Task: estimate the ML-r2SCAN result for a largely disordered V3La gate on a-Al2O3 (remark: a learned potential made the glass; this method failed a lab check).
Answer: effective metal work function 3.2 eV

Task: estimate the ML-RPBE result for the (101) surface of Sc4Tl2Bi3SeS5 in P2/m.
Answer: work function Φ 4.1 eV

Q: What does ML-r2SCAN give for N3TiZr4(01-15) in No. 166?
A: The work function Φ is 3.3 eV.

Q: What does an ML model of the study of adsorption in HSE06+D4 (starting from r2SCAN's structures) give for Cu2Pd2Si(010) in No. 63?
A: The E_ads of OH (HSE06+D4) is 0.0 eV.